Machine-learning estimates, not calculations

* film of ZrIr$_3$ (110) on VIr$_3$ (100): ML-estimated r2SCAN+rVV10 work of separation 6.09 J/m²
* film of PdSb$_2$ (100) on YF$_3$ (010): ML-estimated r2SCAN+rVV10 (remark: this method failed a lab check: work of separation) work of separation 0.24 J/m²
* film of CrO$_2$ (101) on Mg (10$\bar{1}$0): ML-estimated r2SCAN+rVV10 work of separation 3.08 J/m²
* Cmcm YSi(010) on Pm-3m YbHg(110): ML-estimated r2SCAN+rVV10 work of separation 1.69 J/m²
* film of LaNbO$_4$ (010) on ZnGeN$_2$ (010): ML-estimated r2SCAN+rVV10 work of separation 2.03 J/m²
* film of LaCu$_2$ (0001) on TiGe$_2$ (010): ML-estimated r2SCAN+rVV10 work of separation 2.52 J/m²
* film of Bi$_2$Te$_2$Se (0001) on SnSb$_2$Te$_4$ (0001): ML-estimated r2SCAN+rVV10 work of separation 0.3 J/m²
* film of CuAl (11$\bar{2}$) on TiRe (100): ML-estimated r2SCAN+rVV10 work of separation 4.35 J/m²
* film of CoPt (100) on ScB$_2$ (11$\bar{2}$0): ML-estimated r2SCAN+rVV10 work of separation 4.61 J/m²
* P6/mmm LaGa2(0001) on Pm-3m LaB6(111): ML-estimated r2SCAN+rVV10 work of separation 1.72 J/m²
* Al-terminated AlB$_2$ (0001)–Ni (001) interface: ML-estimated r2SCAN+rVV10 (remark: this method has passed no lab check, and failed one on pairs that react) work of separation 5.22 J/m²
* film of PdGa (100) on Pt$_2$Ge (10$\bar{1}$0): ML-estimated r2SCAN+rVV10 work of separation 2.89 J/m²
* film of Ti (10$\bar{1}$1) on Ni$_2$B (101): ML-estimated r2SCAN+rVV10 work of separation 4.92 J/m²
* film of PdAs$_2$ (100) on LaCuOSe (102): ML-estimated r2SCAN+rVV10 (remark: this method failed a lab check: work of separation) work of separation 0.85 J/m²
* film of TiAl$_3$ (112) on ZrSi$_2$ (010): ML-estimated r2SCAN+rVV10 work of separation 3.59 J/m²
* film of Ni$_2$Si (001) on WSe$_2$ (0001): ML-estimated r2SCAN+rVV10 (remark: this method failed a lab check: work of separation) work of separation 0.94 J/m²